Estimated by a model fitted to DFT

1. KAs (010) [P2₁2₁2₁] on a CuInS₂ (101) [I4̄2d] substrate: surrogate r2SCAN+rVV10 work of separation W_sep 0.47 J/m2
2. Ti (101̄0) [P6₃/mmc] on a PdCu₃ (100) [Pm3̄m] substrate: surrogate r2SCAN+rVV10 work of separation W_sep 4.17 J/m2
3. Fd-3m LiGa(111) on P6/mmm TaB2(10-11): surrogate r2SCAN+rVV10 work of separation W_sep 1.52 J/m2
4. Cmcm CrB(010) on C2/c MgGeO3(110): surrogate r2SCAN+rVV10 (remark: this method failed a lab check: work of separation) work of separation W_sep 1.53 J/m2
5. Ir₃Si (001) [I4/mcm] on a HfSi (110) [Pnma] substrate: surrogate r2SCAN+rVV10 work of separation W_sep 4.92 J/m2
6. Ta₂Se (001) [P4/nmm] on an AgCoO₂ (0001) [P6₃/mmc] substrate: surrogate r2SCAN+rVV10 (remark: this method failed a lab check: work of separation) work of separation W_sep 1.11 J/m2
7. Sb (011̄5) [R3̄m] on a GdAlO₃ (001) [Pnma] substrate: surrogate r2SCAN+rVV10 (remark: this method failed a lab check: work of separation) work of separation W_sep 0.23 J/m2
8. SrMg (110) [Pm3̄m] on a W (110) [Pm3̄n] substrate: surrogate r2SCAN+rVV10 work of separation W_sep 2.49 J/m2
9. TaSe₃ (001) [P2₁/m] on a Cu₂SiS₃ (010) [Cc] substrate: surrogate r2SCAN+rVV10 (remark: this method failed a lab check: work of separation) work of separation W_sep 0.51 J/m2
10. Fm-3m Rh(100) on Pm-3m MgAg(100): surrogate r2SCAN+rVV10 work of separation W_sep 3.45 J/m2
11. Ti₂C (111) [Fd3̄m] on a CaCl₂ (010) [Pnnm] substrate: surrogate r2SCAN+rVV10 (remark: this method failed a lab check: work of separation) work of separation W_sep 1.26 J/m2
12. Cmcm TaB(111) on R3m GeTe(11-20): surrogate r2SCAN+rVV10 (remark: this method failed a lab check: work of separation) work of separation W_sep 2.05 J/m2